Crystal	Symmetry	Case	Functional	Remark	Result
Mn	Im-3m	dilute Cr solute	ML-r²SCAN	-	enthalpy of solution from the pure element -0.11 eV
La$_{4}$NiIr$_{2}$Se$_{4}$	Pnnm, No. 58	(101) surface	ML-RPBE	-	S adsorption energy (RPBE) -1.94 eV
Sr$_{3}$V$_{2}$S$_{8}$	R$\bar{3}$m, No. 166	-	ML-HSE06	-	optical permittivity ε$_{opt}$ 5.84
tetragonal LaOBr(001) on orthorhombic ScAlN$_{2}$(010) [wurtzite (10-10)]	-	-	ML-r2SCAN+rVV10 with HSE06 band edges	-	valence-band offset (LaOBr minus ScAlN$_{2}$) -3.29 eV
Zr$_{4}$RuSn	P4/mmm, No. 123	-	ML-r²SCAN	-	E$_{f}$ -0.42 eV per atom
Ba$_{2}$Sc$_{2}$Te$_{5}$	C2/m, No. 12	-	ML-TASK	-	predicted band-gap energy 1.44 eV
Sb on AlN(000-1)	-	-	ML-r2SCAN with HSE06 band edges	this method failed a lab check	electron barrier height 2.95 eV
SrF2Co5	Immm	-	ML-r²SCAN	-	predicted band-gap energy 0.00 eV